## Mg2Ga2Se2S3 [P-3m1, #164]
ML-r²SCAN and r²SCAN+rVV10 results
reflectance in the transparent region below the gap: 0.164

## Mo2O(PO4)2 [Pnma, #62]
ML-r²SCAN+U+rVV10 and HSE06 results
reflectance in the transparent region below the gap: 0.101

## NdYHo3Er3S12 [I-4, #82]
ML-r²SCAN and r²SCAN+rVV10 results
reflectance in the transparent region below the gap: 0.205

## Gd5Bi3O12 [I212121]
ML-r²SCAN and HSE06 results
reflectance in the transparent region below the gap: 0.127

## Al4SbP3 [Amm2, #38]
ML-HSE results
reflectance in the transparent region below the gap: 0.228

## ZnCrSF5 [Cmc21]
ML-r²SCAN and HSE06 results
reflectance in the transparent region below the gap: 0.0548

## Be2PoS [I-42d]
ML-r²SCAN results
reflectance in the transparent region below the gap: 0.205

## VSc2Ag3Se6 [C2/m, #12]
ML-r²SCAN and r²SCAN+rVV10 results
reflectance in the transparent region below the gap: 0.294

## Na4NpO5 [I4/m, #87]
ML-r²SCAN and HSE06 results
reflectance in the transparent region below the gap: 0.079

## Sr4ZnPbSi4O14 [P-4, #81]
ML-r²SCAN+U and HSE06 results
reflectance in the transparent region below the gap: 0.071

## ZnGeSiO5 [P1, #1]
ML-PBEsol+U results
reflectance in the transparent region below the gap: 0.082

## CsMgCl3 [Fmmm]
ML-r²SCAN and r²SCAN+rVV10 results
reflectance in the transparent region below the gap: 0.0596

## Hf2Fe2Br3F9 [P21/c, #14]
ML-HSE results
reflectance in the transparent region below the gap: 0.0596

## NaCl-type lutetium nitride
ML-r²SCAN results
reflectance in the transparent region below the gap: 0.272

## BiCrO4Cl [C2/m, #12]
ML-HSE results
reflectance in the transparent region below the gap: 0.120

## Sr2YCu3GeS7 [P21/m, #11]
ML-r²SCAN results
reflectance in the transparent region below the gap: 0.188

## Be6Cd4Se5O5 [P312, #149]
ML-r²SCAN results
reflectance in the transparent region below the gap: 0.157

## AuCrI4 [C2/c, #15]
ML-HSE results
reflectance in the transparent region below the gap: 0.185

## Ca2MgF6 [P212121, #19]
ML-HSE results
reflectance in the transparent region below the gap: 0.0299

## Tl4ZnI6 [P-3c1, #165]
ML-r²SCAN and r²SCAN+rVV10 results
reflectance in the transparent region below the gap: 0.171

## Te2PbSe3S3 [P-1, #2]
ML-HSE results
reflectance in the transparent region below the gap: 0.285

## S6BO8 [Fm-3m]
ML-HSE results
reflectance in the transparent region below the gap: 0.0626

## Li9Zn2BiO21 [P-4]
ML-r²SCAN+U results
reflectance in the transparent region below the gap: 0.079

## Ba4Se3Te [Pmn21]
ML-r²SCAN and r²SCAN+rVV10 results
reflectance in the transparent region below the gap: 0.143